Crystal, Symmetry, Case, Theory, Result
ZrCo6Si4, P-6m2, -, ML-r2SCAN meta-GGA, predicted band gap 0.0 eV
Ti9GeAs8, P-6m2, (11-20) facet, ML-RPBE, E_ads(H) from RPBE -0.5 eV
CsLiBr3, I4/mcm, "(103) surface, from the bulk band edges", ML-HSE06 hybrid DFT, ionization potential 7.0 eV
W2GaP, P4mm, -, ML-r2SCAN meta-GGA, bare plasma frequency ωpl 3.4 eV